Learned estimates of DFT results for possibly hypothetical materials

| compound | space group | method | isochoric specific heat at 298 K [J/(g K)] |
|---|---|---|---|
| O13Si3SrY4 | P6_3, #173 | ML-r2SCAN | 0.51 |
| As4Ba2In2Mg | C2/m, #12 | ML-r2SCAN+rVV10 | 0.26 |